# Values estimated by a neural network for known or invented materials

an ML model of a dielectric-dependent hybrid + SOC predicts that PbHf0.75Sn0.25O3/LaScO3 on La0.5Bi0.5ScO3(001) (remark: this method failed a lab check) has a valence band offset E_v(PbHf0.75Sn0.25O3) − E_v(LaScO3) of 0.7 eV. an ML model of a dielectric-dependent hybrid + SOC gives the junction between AgNbO3 and Sr0.5Pb0.5Zr0.25Sn0.75O3, pseudomorphic on Ba0.5Sr0.5TiO3(001) (remark: this method failed a lab check) a valence band offset E_v(AgNbO3) − E_v(Sr0.5Pb0.5Zr0.25Sn0.75O3) of 0.1 eV. an ML model of a dielectric-dependent hybrid + SOC predicts that PbSnO3/KNb0.25Sb0.75O3 on BaSn0.5Ti0.5O3(001) (remark: this method failed a lab check) has a valence band offset E_v(PbSnO3) − E_v(KNb0.25Sb0.75O3) of 0.7 eV. an ML model of a dielectric-dependent hybrid + SOC gives the junction between La0.5Bi0.5Al0.75Sc0.25O3 and KNb0.25Ta0.75O3, pseudomorphic on LaAl0.75Sc0.25O3(001) (remark: this method failed a lab check) a valence band offset E_v(La0.5Bi0.5Al0.75Sc0.25O3) − E_v(KTa0.75Nb0.25O3) of 0.7 eV. an ML model of a dielectric-dependent hybrid + SOC predicts that the junction between KSb0.5Ta0.5O3 and KTaO3, pseudomorphic on La0.5Bi0.5InO3(001) (remark: this method failed a lab check) has a valence band offset E_v(KTa0.5Sb0.5O3) − E_v(KTaO3) of -0.3 eV. an ML model of a dielectric-dependent hybrid + SOC gives the junction between SrHfO3 and BaSnO3, pseudomorphic on PrScO3(001) (remark: this method failed a lab check) a valence band offset E_v(SrHfO3) − E_v(BaSnO3) of 0.1 eV. an ML model of a dielectric-dependent hybrid + SOC gives BaHf0.75Ti0.25O3/BaSnO3 on Sr0.5Pb0.5Zr0.5Sn0.5O3(001) (remark: this method failed a lab check) a valence band offset E_v(BaHf0.75Ti0.25O3) − E_v(BaSnO3) of 0.3 eV. an ML model of a dielectric-dependent hybrid + SOC predicts that the junction between Ag0.5Na0.5NbO3 and NaSbO3, pseudomorphic on PbZrO3(001) (remark: this method failed a lab check) has a valence band offset E_v(Na0.5Ag0.5NbO3) − E_v(NaSbO3) of 0.9 eV.